Estimates, from a fitted model

# ML-estimated electron affinity [eV]; ML-estimated band gap [electronvolts]; ML-estimated isotropic shear modulus [GPa]; ML-estimated temperature of fusion [K]
CaMg2P2: 2.16 2.15 43.1 1801
zinc dihydride: 2.50 4.64 15.6 417
MoTl2LaSCl7: 3.70 2.20 10.2 755
ZrH6CBr3N (Pm-3m): 3.48 2.64 8.5 596
copper strontium tin selenide: 3.86 1.59 20.3 1094
Ag3GaI3Br3: 3.88 2.71 5.8 579